These calculated values have been blurred a little, so none is exact

[approximate HSE06] monoclinic hafnium dioxide, C_O-Zr_Hf complex: (4+/3+) transition level above the valence band = 2.51 eV
[approximate HSE06] ordered Hf0.5Zr0.5O2 [Pc], Al_Zr-Si_Hf complex, long-range-ordered alloy (remark: the host may rearrange around Al_Zr–Si_Hf(+1); the host may rearrange around Al_Zr–Si_Hf(+2)): (2+/1+) double donor level above the valence band = 1.17 eV